Predictions of a model fitted to DFT for materials that may not exist (not calculations)

## (SiO2)0.44(WO3)0.387(ZnO)0.126(Ga2O3)0.047 glass
ML-r2SCAN+rVV10 results
remark: a learned potential made the glass
energy of formation ΔE_f: -2.42 eV per atom

## amorphous As14Sb8Te69Se9
an ML model of a learned potential results
mass density (ρ): 5.65 g/cc